Estimates for ideal, clean interfaces

surrogate r²SCAN+rVV10 gives I4/m Ti5Te4(110) on Pnma PdGe(011) a work per unit area to separate the interface into two free surfaces of 1 J/m^2. surrogate r²SCAN+rVV10 predicts that cubic ScPd3 (110)/cubic carbon (110) (remark: this method failed a lab check: work of separation) has a work per unit area to separate the interface into two free surfaces of 3.4 J/m^2.